# Learned estimates of DFT results for possibly hypothetical materials (not calculations)

WCo (space group Pmma), (021) surface by ML-r2SCAN -> surface energy γ 3.05 J m⁻²
CH2O2F2·HF (space group #4) by ML-r²SCAN+rVV10 -> estimated E_gap 7.46 eV
C30H22Co2Sr4O10 (space group #147) by ML-r²SCAN+rVV10 -> me* 7.9 m_0
amorphous Sc37Pd30Ta22Mg11 alloy by ML-r2SCAN (remark: a learned potential made the glass) -> density ρ 7.86 g/cm3
Au2Hf (space group #139) by ML-PBEsol -> estimated E_gap 0.00 eV
GaSb(100) contacted by PdCu3 by ML-r2SCAN -> interfacial energy per unit area (γ_int) 0.46 J m⁻²
VLiHP3O10 (space group #29) by ML-r²SCAN+U -> effective mass of a hole (m*h) 9.9 m_0
Zr4C2P (space group #63) by ML-r2SCAN -> plasma energy ħω_p 2.64 eV
SrSiN2 (space group #129), vacancy on the nitrogen sublattice by ML-DD-RSH-CAM (remark: further charges may be stable) -> E(0/+) - E_VBM 3.46 eV
orthorhombic perovskite-type LaScO3(001) with a W(110) overlayer by ML-r²SCAN+rVV10 (remark: this method failed a lab check) -> work of separation 2.08 J m⁻²
amorphous Si77Al15Ba8 oxide by ML-r2SCAN (remark: a learned potential made the glass) -> static k value 5.16
Al2V3Sr (space group #191), Al/V site exchange, charge: 0 by ML-r2SCAN -> formation energy of a pair of neighbouring anti-site defects 0.44 eV
Cs4SbCl6 (space group #128) by ML-r²SCAN+U+rVV10 -> enthalpy of formation -1.92 eV/atom
Ca2Li2SbAs(103) surface (space group #125) by ML-RPBE -> carbon adsorption energy calculated with the RPBE functional 4.13 eV
Al3Ru4B2 (space group #123), neutral vacancy on the ruthenium sublattice, Ru-rich by ML-r2SCAN -> E_form 2.22 eV
PtVTa6 (space group #200) by ML-PBEsol + SOC -> intrinsic resistivity at 300 K 70 μΩ-cm